Estimates, from a fitted model

Columns: ML-estimated bandgap [electron volts]; ML-estimated Debye temperature [K]
NaIn$_3$(FO$_2$)$_2$: 4.07 390
Sr$_3$Sc$_{0.6}$V$_{1.4}$Cu$_2$W$_2$O$_5$: 0.59 340
InAs0.9N0.1 (F-43m): 0.33 240
Bi$_{0.27}$Sb$_{1.73}$Te$_3$: 0.20 170
AgBi$_3$Se$_5$: 0.38 160
Ca2ZnSb2: 0.71 260
GdBiSSeO: 0.58 210
Cu$_{0.585}$Ag$_{0.065}$Ga$_{0.615}$Ge$_{0.375}$S$_2$ (I$\bar{4}$2d): 2.36 320
Mo2OBr2: 1.82 180
In$_{0.66}$Sc$_{2.34}$O$_4$: 4.20 540
TiAsS$_2$: 0.57 320
Cs$_2$Cd$_{0.4}$Hg$_{5.6}$S$_7$: 1.68 150
YbZnO3: 3.34 410
CdHBrO: 3.82 220
CuCo$_{0.62}$Sn$_{1.38}$S$_4$: 0.88 290
BeCr$_2$S$_4$: 1.53 440
Mn$_2$InGe$_3$Te$_8$: 0.71 170
Cs$_3$Bi$_{1.64}$Sb$_{0.36}$Br$_9$: 2.51 120
Rb$_{2.04}$Gd$_2$Cu$_{1.96}$Se$_5$: 1.92 200
Zn$_{0.29}$Cd$_{2.71}$P$_2$: 0.79 230
K$_{0.75}$Li$_{0.25}$BaB$_5$O$_9$: 4.79 390
Mg3Tl2S6O18: 5.64 340
Ta$_{0.32}$Ti$_{1.68}$N$_{3.03}$O$_{0.12}$: 1.12 650
Mn$_{0.28}$Co$_{2.72}$TeO$_6$: 2.09 470
K$_3$BaBr$_5$: 6.46 160
BaSr(WO$_4$)$_2$: 4.80 290
Ga$_4$PbO$_7$: 3.97 350
Mg2SiSnP4: 2.03 380
Mo0.99Cr0.01O3: 2.94 410
SrCa$_2$P$_2$O$_8$: 7.38 500
La0.99Ce0.01I3: 3.26 140
OsNiO$_3$: 0.51 430